Source of all values: a machine-learned model estimating the named method's output, not calculations or measurements. Some random noise has been added.

Going by estimated HSE, the E_bind (> 0 is attractive) for neutral defects for the complex formed by a Na-for-In substitution and a S-for-O substitution in cubic indium(III) oxide should be 2.0 eV.
The predicted complex binding energy (positive if bound) for neutral defects for interstitial Fe neighboring a W dopant on a B site in cubic BAs, using estimated HSE, is 1.67 eV.
Our estimated HSE estimate of the binding energy (positive if they attract) (between neutral defects) for Ru on Sc's site next to interstitial Au in cubic Sc2O3 (Ia-3) is about 1.25 eV.
The short answer is that the estimated HSE binding energy (positive if they attract) (between neutral defects) for the antimony–zirconium complex (Sb_O–Zr_La) in A-La2O3 is 3.6 eV.
If you need the binding energy (positive if they attract) (between neutral defects) for the Ag_Al–F_i complex in theta-Al2O3, estimated HSE gives about 1.1 eV.
If estimated HSE is used for Ba on B's site next to interstitial Ti in cubic BAs (F-43m), the resulting association energy (neutral pair from neutral constituents, positive if bound) is 2.6 eV.
System: a Re-for-In substitution paired with a Se-for-P substitution in ZB indium phosphide; functional: estimated HSE; binding energy (positive if they attract) (between neutral defects): 0.0 eV.
Next is As on O's site next to interstitial Ag in α-Al2O3 (R-3c), where estimated HSE puts the binding energy (positive if they attract) (between neutral defects) at about 5.6 eV.
The estimated HSE functional places the binding energy (energy cost of separating the pair) for neutral defects for a complex of a Na substitutional on N and the N vacancy (Na_{N}–V_{N}) in orthorhombic Si2N2O (Cmc2_1, no. 36) at about 0.4 eV.
